ML estimates for possibly hypothetical materials.

non-crystalline Ta$_{0.56}$Si$_{0.36}$Ti$_{0.08}$O$_x$ by ML-r²SCAN (remark: a learned potential made the glass) -> formation energy per atom -2.92 eV/atom
non-crystalline Ge–Si–Te–Se (34 at.% Ge, 12 at.% Si, 39 at.% Te and 15 at.% Se) by ML-r2SCAN+D3 (remark: a learned potential made the glass) -> formation energy per atom 0.00 eV/atom
amorphous Si90Sc10 oxide by ML-r²SCAN (remark: a learned potential made the glass) -> formation energy per atom -2.97 eV/atom
non-crystalline Ta-Si-La-O-N (cation ratio Ta:Si:La = 44:38:18, N/(N+O) = 0.4) by ML-r²SCAN (remark: a learned potential made the glass) -> formation energy per atom -2.27 eV/atom
non-crystalline Sr$_{0.65}$Ge$_{0.35}$O$_x$ by ML-r²SCAN (remark: a learned potential made the glass) -> formation energy per atom -2.78 eV/atom
amorphous As41Si12Se41S6 by ML-r2SCAN+D3 (remark: a learned potential made the glass) -> formation energy per atom -0.13 eV/atom
non-crystalline Ge–Si–Se–S (45 at.% Ge, 10 at.% Si, 28 at.% Se and 17 at.% S) by ML-r2SCAN+D3 (remark: a learned potential made the glass) -> formation energy per atom -0.14 eV/atom
non-crystalline Al–As–Sb–Se–S (25 at.% Al, 18 at.% As, 11 at.% Sb, 5 at.% Se and 41 at.% S) by ML-r2SCAN+D3 (remark: a learned potential made the glass) -> formation energy per atom -0.68 eV/atom
amorphous As52Sc48 oxynitride with 21% N by ML-r²SCAN (remark: a learned potential made the glass) -> formation energy per atom -2.34 eV/atom
non-crystalline Sc$_{0.56}$Mg$_{0.22}$La$_{0.22}$O$_x$ by ML-r²SCAN (remark: a learned potential made the glass) -> formation energy per atom -3.36 eV/atom
non-crystalline Al$_{0.65}$Ti$_{0.2}$Ge$_{0.15}$O$_x$ by ML-r²SCAN (remark: a learned potential made the glass) -> formation energy per atom -2.95 eV/atom
non-crystalline Si-Al-O-N (cation ratio Si:Al = 54:46, N/(N+O) = 0.39) by ML-r²SCAN (remark: a learned potential made the glass) -> formation energy per atom -2.20 eV/atom